crystalline MoZrN2 on top of a-SiO2 by ML-DFT (r2SCAN) (remark: a learned potential made the glass; this method failed a lab check) → effective metal work function 3.3 eV